Approximate values from a learned model for possibly hypothetical materials (not first-principles results).

When a (11-1)-oriented surface of BaPbAl2O6 (space group P1, #1) is calculated with ML-RPBE, the adsorption energy of atomic hydrogen at the GGA-RPBE level is -1.6 eV.
We ran an ML model of a dielectric-dependent hybrid with spin–orbit coupling on the interface of La0.5Y0.5Ga0.25Sc0.75O3 with KSb0.25Nb0.75O3 on SrTiO3(001) (remark: this method failed a lab check) and found that its band offset VBM(La0.5Y0.5Ga0.25Sc0.75O3) − VBM(KNb0.75Sb0.25O3) is 0.3 eV.
We ran ML-r2SCAN with hybrid band edges on the MoSe2 monolayer/amorphous Hf0.9Si0.1O1.45N0.36 interface (remark: a learned potential made the glass; this method failed a lab check) and found that its band offset CBM(Hf0.9Si0.1O1.45N0.36) − CBM(MoSe2) is 1.7 eV.
We ran ML-DFT (r2SCAN) on Zn2Te2O (space group P4/mbm, #127) and found that its plasma frequency is 2.0 eV.
We ran ML-r2SCAN+rVV10 on Pnma PdSi(011) on Fm-3m ErSb(100) (remark: this method failed a lab check) and found that its W_sep is 1.3 J/m2.
When the (001) surface of InV3O9 (space group P21/m) is calculated with an ML model of the study of adsorption in HSE06 (starting from r2SCAN's structures), the H adsorption energy (HSE06) is -1.0 eV.
We ran ML-DFT (r2SCAN) on MgV4S8 (space group F-43m, #216) and found that its ΔH_f is -1.2 eV atom⁻¹.
When Be(0001) on BaSO4(100) (baryte structure) is calculated with ML-r2SCAN+rVV10 with HSE06 band edges, the Schottky barrier to the conduction band is 3.5 eV.